Neural-network predictions for real and hypothetical materials.

Sb on Ge's site in Ag2BeGeSe4 (space group I-4) was studied in ML-r2SCAN with HSE06 band edges (remark: further charges may be stable), where its transition level above valence band (0/-1) equals 1.36 eV.